At the ML-DFT (r2SCAN) level, tetragonal AlTi6O3 in I4mm, #107 shows a compression modulus of 173 GPa.
At the ML-DFT (r2SCAN) level, monoclinic Li2Ti2O4N8·3H2O in C2, #5 shows a hole effective mass of 5.4 m0.